Machine-learning estimates for known or invented materials (not calculations).

- ZnAl2Si4P2S (space group R3m), Al_S defect, under the most favorable growth conditions for the defect: ML-r²SCAN with HSE06 band edges (remark: further charges may be stable) formation energy with Fermi level in mid gap 2.98 eV
- Fm-3m NaI(110) on P42/mnm SnO2(100): ML-r²SCAN+rVV10 with HSE06 band edges valence offset (film less substrate) 1.89 eV
- Sc5C4N (space group C2): ML-DFT (r2SCAN) bulk modulus 152 GPa
- a-Ti0.7Sr0.3O1.7 on top of GaN: ML-r²SCAN with hybrid band edges (remark: a learned potential made the glass; this method failed a lab check) electron barrier 1.18 eV
- LaGaO3 (001)/Sb2TeSe2 (0001) interface: ML-r²SCAN+rVV10 (remark: this method failed a lab check) work of separation 0.38 J/m²
- Sc3ZnC2 (space group P63/mmc), (10-10) facet: ML-DFT (r2SCAN) work function 3.12 eV
- YRh2P2C (space group I4/mmm): ML-DFT (r2SCAN) plasma frequency 3.95 eV
- Ge2TeSe (space group Pmc21), (100) facet, from the bulk band edges: ML-r²SCAN+rVV10 ionization energy 4.56 eV
- C4H8Cl3NO (space group Cc): ML-r²SCAN+rVV10 electron effective mass 6.2 electron masses
- YbAsS (space group Pnma): ML-DFT (r2SCAN) estimated band gap 0.00 eV
- KGeSb (space group Pnma): ML-HSEsol electronic permittivity 6.81
- CuZnMnTe3 (space group Cmcm): ML-r²SCAN+rVV10 (remark: without LO-TO splitting) highest zone-center phonon 209 cm⁻¹
- BiNp2S6 (space group P-1), (001) surface: ML-r²SCAN+rVV10 surface energy 0.40 J/m²
- Cu2MnSiTe4 (space group I-42m), Va_Mn defect: ML-r²SCAN+rVV10 with HSE06 band edges (remark: further charges may be stable) transition level above valence band (0/-1) 0.14 eV
- Li7YCuGeP5 (space group P3m1): ML-r²SCAN and r²SCAN+rVV10 electronic permittivity 9.5
- ScNi2 (100)/InI (010): ML-r²SCAN+rVV10 with HSE06 band edges (remark: this method failed a lab check) electron barrier 0.57 eV